Estimates, from a fitted model

Columns: ML-estimated room-temperature thermal conductivity [W/(m K)]; ML-estimated formation enthalpy per atom [eV/at.]; ML-estimated atomic volume [Å³/atom]; ML-estimated hardness [GPa]
titanium orthosilicate (TiSiO4) = 6.1, -3.20, 10.76, 15
Ca2CO3 = 4.2, -2.67, 13.46, 4.1
NbCoAs (F-43m, no. 216) = 6.4, -0.57, 14.02, 8
HgSbS = 1.2, -0.20, 25.7, 0.9
NdRhSb3 = 7.4, -0.80, 23.9, 4.1
CaSn2Bi2 = 15, -0.39, 30.5, 1.3
Si3Ag8S10 = 0.31, -0.45, 21.0, 1.5
Hf4AgSbSe2S8 = 1.0, -1.29, 22.5, 2.9
Sr2HgSe3 (Cc, no. 9) = 0.63, -1.57, 28.7, 1.4
Sc1.7Lu0.3Si2O7 = 6.4, -3.53, 11.69, 11
ScCoSb = 4.6, -0.75, 18.05, 7.1
LiNdTe2 (R-3m, no. 166) = 1.4, -1.49, 29.8, 1.6
CeNi4Bi12 = 6.9, -0.15, 25.9, 2.0
Sr3Br4O (P213, no. 198) = 1.0, -2.68, 28.9, 0.9
Na2SiS2Te = 0.9, -1.02, 25.6, 1.6
Cs2MgO2 (I4/mmm, no. 139) = 1.2, -1.95, 22.2, 2.4